Machine-learning estimates, not calculations

When orthorhombic La$_2$TiO$_5$ (001)/orthorhombic CaSnO$_3$ (100) is calculated with estimated r2SCAN+rVV10, the work of interfacial separation is 1.7 J/m2. When hexagonal Er (0001)/cubic VRh$_3$ (111) is calculated with estimated r2SCAN+rVV10, the work of interfacial separation is 4.2 J/m2. We ran estimated r2SCAN+rVV10 on hexagonal Ti$_2$AlN (0001)/rhombohedral RbDyO$_2$ (0001) (remark: this method failed a lab check: work of separation) and found that its work of interfacial separation is 0.4 J/m2. We ran estimated r2SCAN+rVV10 on tetragonal HfO$_2$ (001)/rhombohedral RbHoO$_2$ (10$\bar{1}$4) and found that its work of interfacial separation is 1 J/m2. When tetragonal WSi$_2$ (101)/rhombohedral NaTmS$_2$ (10$\bar{1}$4) is calculated with estimated r2SCAN+rVV10 (remark: this method failed a lab check: work of separation), the work of interfacial separation is 1 J/m2. When orthorhombic Cu$_3$Al (021)/cubic Na (100) is calculated with estimated r2SCAN+rVV10, the work of interfacial separation is 1.3 J/m2. We ran estimated r2SCAN+rVV10 on cubic Nb$_3$Pt (110)/orthorhombic Ca$_2$Ge (011) (remark: this method failed a lab check: work of separation) and found that its work of interfacial separation is 2.5 J/m2. We ran estimated r2SCAN+rVV10 on Fm-3m TiN(100) on Pa-3 PtAs2(100) (remark: this method failed a lab check: work of separation) and found that its work of interfacial separation is 1.7 J/m2. When Pmmn Cu3Al(100) on R-3c Ni3C(10-14) is calculated with estimated r2SCAN+rVV10, the work of interfacial separation is 3.6 J/m2. We ran estimated r2SCAN+rVV10 on Pbcn W2C(010) on P63/m Nb3S4(10-10) and found that its work of interfacial separation is 2.6 J/m2. When Pm-3n Nb3Pt(110) on F-43m TmNiSb(110) is calculated with estimated r2SCAN+rVV10 (remark: this method failed a lab check: work of separation), the work of interfacial separation is 3.2 J/m2. We ran estimated r2SCAN+rVV10 on Fm-3m Co2FeSi(110) on I4/mmm NbPd3(112) and found that its work of interfacial separation is 4 J/m2. We ran estimated r2SCAN+rVV10 on cubic ErMg (111)/hexagonal VP (10$\bar{1}$0) and found that its work of interfacial separation is 2.8 J/m2. We ran estimated r2SCAN+rVV10 on tetragonal BaNb$_7$O$_9$ (001)/cubic Mo (100) and found that its work of interfacial separation is 2.4 J/m2. We ran estimated r2SCAN+rVV10 on hexagonal Os (0001)/orthorhombic MgTe$_2$O$_5$ (001) (remark: this method failed a lab check: work of separation) and found that its work of interfacial separation is 1 J/m2. We ran estimated r2SCAN+rVV10 on hexagonal InN (11$\bar{2}$0)/cubic CdSe (110) and found that its work of interfacial separation is 0.9 J/m2. When tetragonal YSi$_2$ (001)/cubic VRh$_3$ (100) is calculated with estimated r2SCAN+rVV10, the work of interfacial separation is 5.7 J/m2. We ran estimated r2SCAN+rVV10 on trigonal ZrTe$_2$ (0001)/cubic Ti$_3$InN (100) and found that its work of interfacial separation is 1.2 J/m2. When rhombohedral MgPdF$_6$ (0001)/rhombohedral CaCO$_3$ (0001) is calculated with estimated r2SCAN+rVV10, the work of interfacial separation is 1.1 J/m2. When hexagonal PtSb (10$\bar{1}$0)/hexagonal YSi$_2$ (10$\bar{1}$0) is calculated with estimated r2SCAN+rVV10, the work of interfacial separation is 1.5 J/m2. We ran estimated r2SCAN+rVV10 on orthorhombic ScAlO$_3$ (001)/tetragonal GeO$_2$ (100) and found that its work of interfacial separation is 2.3 J/m2. We ran estimated r2SCAN+rVV10 on tetragonal MoSi$_2$ (001)/tetragonal AgLaOS (001) (remark: this method failed a lab check: work of separation) and found that its work of interfacial separation is 1.7 J/m2. When hexagonal CoSn (20$\bar{2}$1)/orthorhombic FeAs$_2$ (010) is calculated with estimated r2SCAN+rVV10 (remark: this method failed a lab check: work of separation), the work of interfacial separation is 1.9 J/m2. We ran estimated r2SCAN+rVV10 on hexagonal NbN (10$\bar{1}$0)/orthorhombic BaPd (010) and found that its work of interfacial separation is 1.5 J/m2. We ran estimated r2SCAN+rVV10 on tetragonal Fe$_2$B (001)/orthorhombic Ag$_2$BaSnS$_4$ (001) (remark: this method failed a lab check: work of separation) and found that its work of interfacial separation is 2.1 J/m2. When orthorhombic W$_2$C (101)/tetragonal Nb$_3$Si$_2$ (100) is calculated with estimated r2SCAN+rVV10, the work of interfacial separation is 5.2 J/m2. We ran estimated r2SCAN+rVV10 on I41/a BaWO4(001) on R-3c Fe2O3(10-11) and found that its work of interfacial separation is 0.9 J/m2. We ran estimated r2SCAN+rVV10 on hexagonal SrPd$_5$ (10$\bar{1}$0)/monoclinic TiS$_3$ (001) (remark: this method failed a lab check: work of separation) and found that its work of interfacial separation is 1.3 J/m2. When orthorhombic BeSiN$_2$ (010)/hexagonal CdBr$_2$ (0001) [4H polytype] is calculated with estimated r2SCAN+rVV10, the work of interfacial separation is 0.3 J/m2. We ran estimated r2SCAN+rVV10 on cubic ZrN (100)/cubic LiBr (110) (remark: this method failed a lab check: work of separation) and found that its work of interfacial separation is 0.6 J/m2. We ran estimated r2SCAN+rVV10 on hexagonal PbI$_2$ (0001)/hexagonal MoSe$_2$ (0001) and found that its work of interfacial separation is 0.2 J/m2. When P63/mmc Co(10-11) on Fd-3m LaNi2(111) is calculated with estimated r2SCAN+rVV10, the work of interfacial separation is 3.1 J/m2.